Calculated results with some random noise added

We ran approximate HSE06 on Cl on S's site next to a vacancy of Mo in bulk 2H-MoS2 and found that its pair binding energy at total charge -1 is 2 eV.
We ran approximate HSE06 on substitutional As on the Ga sublattice next to a V_Ga vacancy in zinc-blende GaAs [F-43m] (remark: As_Ga–v_Ga can rearrange into a lower defect; v_Ga can rearrange into a lower defect) and found that its binding energy (positive if they attract) (between neutral defects) is 1.99 eV.
We ran approximate HSE06 on F on O's site next to Hf on Ga's site in β-Ga2O3 [C2/m] and found that its energy released by the reaction F_O(+1) + Hf_Ga(+1) → F_O–Hf_Ga(+2) is -0.55 eV.
When the nearest-neighbour pair of Ca at a site normally held by Y and Ge occupying one Y site in bixbyite Y2O3 is calculated with approximate HSE06 (remark: some electrons of Ca_Y–Ge_Y(-4) may be the host's own; some electrons of Ge_Y(-3) may be the host's own), the pair binding energy at total charge -4 is -0.66 eV.
We ran approximate HSE06 on the Li interstitial as a nearest neighbour of the Hf vacancy in monoclinic HfO2 (remark: the host may rearrange around v_Hf–Li_i(0); the host may rearrange around v_Hf(0)) and found that its binding energy, neutral complex from neutral partners is 6.05 eV.
We ran approximate HSE06 on a complex of Al in place of one Ge atom and Ga on the Ge site in rutile GeO2 [P42/mnm] and found that its defect-pair binding energy for Al_Ge(0) + Ga_Ge(0) → Al_Ge–Ga_Ge(0) is 0.29 eV.
When a vacancy left by a missing Zn atom paired with Cu at a site normally held by Zn at nearest-neighbour distance in zincite (ZnO) is calculated with approximate HSE06, the Fermi-level-dependent binding energy at the valence band's top is 0.2 eV.
We ran approximate HSE06 on a nearest-neighbor pair of Mg in place of one Al atom and a C_Al substitution in α-Al2O3 and found that its binding energy (positive if they attract) (C_Al(-1) + Mg_Al(-1) → C_Al–Mg_Al(-2)) is -0.18 eV.
We ran approximate HSE06 on the Al_Si-H_i complex in 4H-SiC and found that its binding energy (positive if they attract) (Fermi level at the valence band's top) is 1.38 eV.
When C on O's site next to Zr on In's site in bixbyite In2O3 is calculated with approximate HSE06 (remark: C_O–Zr_In(+7) may not be converged; C_O(+6) may not be converged), the charge-conserving binding energy for C_O(+6) + Zr_In(+1) → C_O–Zr_In(+7) is -2.06 eV.
When one Al atom in place of a host C atom and Si substituting for C on neighbouring sites in diamond (C) is calculated with approximate HSE06, the energy lowering upon pairing, Al_C(+1) + Si_C(0) → Al_C–Si_C(+1) is 1.19 eV.
When a nearest-neighbor pair of interstitial hydrogen and aluminum at a zinc site in zinc-blende ZnS is calculated with approximate HSE06, the binding energy in the neutral charge state is 2.58 eV.